Machine-learning estimates, not calculations

Ti substituting for Si next to interstitial Ni in 4H-SiC was studied in ML-predicted HSE06 (remark: shallow levels aren't counted), where its 0/-1 charge-state transition energy above the VBM equals 2.76 eV.